We note that ordered TiSe0.5S1.5 has an ML-estimated highest zone-center phonon frequency of 380 wavenumbers.